Rough figures, taken from calculations and perturbed at random

We ran approximate HSE06 on Bi on Si's site next to Te on Si's site in diamond cubic Si [Fd-3m] and found that its charge-state transition level (+1/0) under the CBM is 0.03 eV.
We ran approximate HSE06 on a defect pair of a F dopant on an O site and a vacant O site in rocksalt MgO and found that its charge-state transition level (+3/+2) under the CBM is 4.27 eV.
We ran approximate HSE06 on a defect pair of a Ca dopant on an Al site and a Zn dopant on an Al site in 2H-AlN and found that its charge-state transition level (0/-1) under the CBM is 4.68 eV.
When a W dopant on a Hf site in polar orthorhombic HfO2 [No. 29] is calculated with approximate HSE06, the charge-state transition level (+2/+1) under the CBM is 3.25 eV.